Estimated by a model fitted to DFT

* bromellite (BeO), extra O atom between lattice sites and one Ta atom in place of a host Be atom side by side: ML-estimated HSE06 (remark: shallow levels aren't counted) location of ε(0/-1) above the valence band edge 5.3 eV
* 2H-WSe2, Mg on the W sublattice adjacent to the Ag_W substitutional defect: estimated HSE06 (remark: shallow levels aren't counted) -1/-2 ionization level above the VBM 0.86 eV
* InGaZnO4 (P2/m), Mg on Zn's site next to Ti on Ga's site, an ordered alloy: ML-predicted HSE06 binding energy (positive if they attract) (Mg_Zn(0) + Ti_Ga(+1) → Mg_Zn–Ti_Ga(+1)) 0.05 eV
* tungstenite (WS2) (P63/mmc), Se at a site normally held by S paired with Se occupying one S site at nearest-neighbour distance: ML-HSE06 pair binding energy for a Fermi level at mid-gap -0.1 eV
* HfZrO4 (Pc), Ag on Hf's site next to Mg on Hf's site, an ordered alloy: ML-estimated HSE06 binding energy (positive if they attract) (Ag_Hf(-3) + Mg_Hf(-2) → Ag_Hf–Mg_Hf(-5)) -0.67 eV
* alpha-Al2O3 (R-3c), Ge at a site normally held by Al as a nearest neighbour of a single Be atom replacing Al: ML-predicted HSE06 binding energy evaluated at the conduction band's bottom -0.85 eV
* zincite (ZnO), F atom occupying an O site paired with Ga in place of one O atom: ML-estimated HSE06 (remark: shallow levels aren't counted) transition level above valence band (+4/+2) 0.53 eV
* low quartz (SiO2), nearest-neighbour pair of a single Ag atom replacing Si and the Sr_Si substitutional defect: surrogate HSE06 binding energy (positive if they attract) (Ag_Si(-1) + Sr_Si(0) → Ag_Si–Sr_Si(-1)) 2.75 eV
* zinc-blende CdTe, Se at a site normally held by Te in the first coordination shell of N substituting for Te: estimated HSE06 binding energy (positive if they attract) (Fermi level at the conduction band's bottom) 0.01 eV
* monoclinic ZrO2, nearest-neighbor pair of selenium replacing an oxygen atom and carbon in place of one oxygen atom: ML-estimated HSE06 (remark: shallow levels aren't counted) energy of the +8/+6 transition above the valence band top 0.71 eV
* romarchite (SnO), Nb on the Sn site paired with Sr at a Sn site: ML-estimated HSE06 pair binding energy (Nb_Sn(+1) + Sr_Sn(0) → Nb_Sn–Sr_Sn(+1)) 0.04 eV
* SiC (P63mc), Ti migration by the vacancy mechanism, 4H, on C's site, paired with a vacancy of C, charge +1: ML-HSE06 activation energy for migration 4.48 eV